Estimated by a model fitted to DFT

Formula	Space group	System	Method	Remark	Result
ordered Hf₀.₅Zr₀.₅O₂	Pc	P substitutional on Hf next to a C interstitial (P_Hf–Cᵢ), alloy in an ordered configuration	ML-predicted HSE06	shallow levels aren't counted	transition level above valence band (+3/+1) 3.1 eV
A-La₂O₃	-	C substitutional on La next to a La antisite on the O site (C_La–La_O)	estimated HSE06	-	binding energy (positive if they attract) (C_La(-1) + La_O(-1) → C_La–La_O(-2)) 4.36 eV
beta-Ga2O3	C2/m	Te on O's site next to Y on Ga's site	ML-HSE06	-	binding energy (positive if they attract) (Te_O(+2) + Y_Ga(0) → Te_O–Y_Ga(+2)) 0.23 eV
h-BN	P63/mmc	Na on B's site next to interstitial H	surrogate HSE06	-	binding energy (positive if they attract) (Fermi level at the conduction band's bottom) -0.08 eV
rutile GeO₂	P4₂/mnm	As substitutional on O next to a Ga substitutional on Ge (As_O–Ga_Ge)	ML-predicted HSE06	-	binding energy (positive if they attract) (As_O(+3) + Ga_Ge(-1) → As_O–Ga_Ge(+2)) 1.75 eV
cubic Y2O3	Ia-3	Mg on Y's site next to Nb on Y's site	ML-HSE06	shallow levels aren't counted	transition level above valence band (0/-1) 4.44 eV
corundum (Al₂O₃)	-	Be substitutional on Al next to an O monovacancy (Be_Al–V_O)	ML-HSE06	-	binding energy (positive if they attract) (between neutral defects) 3.97 eV
c-In₂O₃	-	Al substitutional on In next to a Mo substitutional on In (Al_In–Mo_In)	ML-estimated HSE06	-	binding energy (positive if they attract) (Al_In(0) + Mo_In(+2) → Al_In–Mo_In(+2)) 0.13 eV